# Properties predicted by machine learning for real and hypothetical materials

When an Al0.75Ga0.25As0.625Sb0.375/In0.5625Al0.4375As0.9375P0.0625 heterostructure (substrate: MgS0.25Se0.75(001)) is calculated with ML-HSE06+SOC (remark: this method failed a lab check), the electron barrier from the first layer into the second is -0.5 eV.
When a GaSb/Al0.0625Ga0.9375As0.0625Sb0.9375 heterostructure (substrate: InP(001)) is calculated with ML-HSE06+SOC (remark: this method failed a lab check), the electron barrier from the first layer into the second is 0.0 eV.
When a Ga0.8125Al0.1875N/Al0.75In0.25N heterostructure (substrate: ZnO(0001)) is calculated with ML-HSE06+SOC (remark: this method failed a lab check), the electron barrier from the first layer into the second is 0.0 eV.
We ran ML-HSE06+SOC on a Mg0.75Cd0.25S/In0.125Al0.375Ga0.5As heterostructure (substrate: Ge(110)) (remark: this method failed a lab check) and found that its electron barrier from the first layer into the second is 0.1 eV.
When GaAs0.75Sb0.25/In0.25Al0.1875Ga0.5625As on InP(001) is calculated with ML-HSE06+SOC (remark: this method failed a lab check), the electron barrier from the first layer into the second is 0.0 eV.
When a MgSe0.875S0.125/In0.3125Al0.375Ga0.3125Sb heterostructure (substrate: GaAs(001)) is calculated with ML-HSE06+SOC (remark: this method failed a lab check), the electron barrier from the first layer into the second is -0.2 eV.
When a Zn0.625Mg0.375Se0.3125Te0.6875/Al0.125In0.875As heterostructure (substrate: InAs0.5625Sb0.4375(001)) is calculated with ML-HSE06+SOC (remark: this method failed a lab check), the electron barrier from the first layer into the second is -1.2 eV.
When an In0.0625Ga0.9375P0.5625Sb0.4375/Hg0.375Zn0.625S0.5625Se0.4375 heterostructure (substrate: GaAs(001)) is calculated with ML-HSE06+SOC (remark: this method failed a lab check), the electron barrier from the first layer into the second is -0.9 eV.